Learned estimates of DFT results for possibly hypothetical materials:

With ML-r²SCAN+rVV10, we obtain for the Al(110)/ZrS3 monolayer junction a work of separation without relaxation of 1.4 J/m².